Properties predicted by machine learning for possibly hypothetical materials (not calculations).

Compound; Symmetry; Case; Theory; Remark; Result
interface between LaZn4 and In2AsP(001); -; -; ML-DFT-r2SCAN; -; interfacial energy -0.43 J m⁻²
Cu2Ge; Pnma; -; ML-DFT-r2SCAN; -; compression modulus 124 GPa
CCa2O4; No. 62; C interstitial (C_{i}), in the growth regime where the defect forms most readily; ML-r2SCAN with HSE06 band edges; further charges may be stable; defect formation energy with E_F halfway between the VBM and CBM 4.72 eV
Au3In3SrTiZn; No. 111; -; ML-r2SCAN+rVV10; -; formation energy per atom -0.43 eV/atom
Cu5MnPt2; No. 55; -; ML-PBEsol + spin-orbit coupling; -; ρ(300 K) 8.2 uOhm cm
InSnSe2Br; Pnma; -; ML-DFT-HSE06; -; estimated band-gap energy 1.75 eV
Sr2TiO4(001)–TiN(001) interface; -; -; ML-r2SCAN+rVV10 with HSE06 band edges; -; Schottky barrier to the conduction band -0.11 eV
amorphous Ag90P10 oxide; -; -; ML-DFT-r2SCAN; a learned potential made the glass; static relative permittivity 16.4
Dy2GeSi3; Imm2; (112) surface; an ML model of the study of adsorption in HSE06+D4 (starting from r2SCAN's structures); -; ΔE_H* (HSE06+D4) -0.16 eV
GeIn2N4Zn(101) slab; No. 121; from the bulk band edges; ML-DFT-r2SCAN; -; ionisation energy 5.45 eV
samarium sesquioxide(01-12) slab; No. 164; from the bulk band edges; ML-DFT-r2SCAN; 4f levels left out; ionisation energy 5.13 eV
a-Zr0.73Ti0.19Ta0.08Ox; -; -; ML-DFT-r2SCAN; a learned potential made the glass; static relative permittivity 24.4